Estimated by a model fitted to DFT

[surrogate r2SCAN+rVV10] tetragonal TiSb2(112)/tetragonal MoO2(101) interface: interfacial work of separation = 2.1 J m⁻²
[surrogate r2SCAN+rVV10] rutile RuO2(110)/fcc Au(110) interface: interfacial work of separation = 1.4 J m⁻²
[surrogate r2SCAN+rVV10] B2 TbMg(100)/antiperovskite Na3OCl(100) interface (remark: this method failed a lab check: work of separation): interfacial work of separation = 2 J m⁻²
[surrogate r2SCAN+rVV10] F-43m CdTe(110) on P3221 CaIr2P2(10-10): interfacial work of separation = 1 J m⁻²